Estimates for ideal, clean interfaces

Q: What does ML-estimated r2SCAN+rVV10 give for Pm-3m LaZn(110) on Pm-3n Nb3Pt(110)?
A: The work of separation is 3.42 J/m².

Q: What does ML-estimated r2SCAN+rVV10 give for the YZn(100)/indium antimonide (110) interface (remark: this method failed a lab check: work of separation)?
A: The work of separation is 1.88 J/m².

Task: estimate the ML-estimated r2SCAN+rVV10 result for the tungsten mononitride (10-10)/cesium(100) interface.
Answer: work of separation 1.13 J/m²

Task: estimate the ML-estimated r2SCAN+rVV10 result for Cmcm HfSi2(001) on Fm-3m PbS(100) (remark: this method failed a lab check: work of separation).
Answer: work of separation 1.1 J/m²